These calculated values have been blurred a little, so none is exact.

We consider the In0.625Al0.1875Ga0.1875As/InP heterojunction grown on InP(001), for which the approximate HSE06 with spin–orbit coupling conduction band offset ΔE_c (positive if lower in In0.625Al0.1875Ga0.1875As) is 0.21 eV.
Checked the approximate r2SCAN+rVV10 with HSE06 band edges valence band offset ΔE_v (positive if lower in CaSnO3) for trigonal GeO2(10-10) deposited on ilmenite-type CaSnO3(0001) and got -1.8 eV.
The entry for C on O's site next to interstitial H in beta-Ga2O3 (C2/m) records the approximate HSE06 pairing energy (energy released on pairing) for Fermi energy at mid-gap as -0.89 eV.
The approximate HSE06 with spin–orbit coupling functional places the valence band offset ΔE_v (positive if lower in Hg0.5Mg0.5S) for the Cd0.125Zn0.875Se/Mg0.5Hg0.5S heterojunction grown on MgS0.6875Se0.3125(110) at about 0.5 eV.
System: a complex of substitutional Bi and a H interstitial in diamond-cubic Ge (#227); functional: approximate HSE06; pairing energy (energy released on pairing) for neutral pair from neutral constituents: about 1.34 eV.
For substitutional B on the Al or Ga site at the AlAs/GaAs(001) heterointerface (areal density 1.56 × 10¹⁴ cm⁻²), the change in the band offsets of AlAs relative to GaAs at the approximate r2SCAN level of theory is 0.02 eV.
For a complex of a C-on-O substitution and a Ga-on-Si substitution in α-quartz O2Si (remark: C_O–Ga_Si(+1) has rearranged away from the named sites; C_O–Ga_Si can rearrange into a lower defect), the metastable charge-state transition level (+1/+2) under the CBM at the approximate HSE06 level of theory is 6.91 eV.
For a complex of a Hf-on-In substitution and a vacant Ga site in GaInO4Zn (#10, compositionally ordered alloy) (remark: Hf_In–v_Ga can rearrange into a lower defect), the charge-state transition level (-2/-1) referenced to the VBM at the approximate PBE0 level of theory is 1.34 eV.
Checked the approximate r2SCAN+rVV10 with HSE06 band edges conduction band offset ΔE_c (positive if lower in ZrO2) for Cmce Bi2TeO6(010) on P42/nmc ZrO2(100) and got -2.19 eV.
Note on a complex of a Be-on-Ga substitution and a C-on-O substitution in β-Ga2O3 (#12): metastable charge-state transition level (+1/+2) under the CBM with approximate HSE06 is 1.98 eV.
Q: What is the approximate r2SCAN migration energy in the (0 0 1) plane for Ta-vacancy-assisted migration of Ta-site Zn in WC-type NTa? A: 3.0 eV.
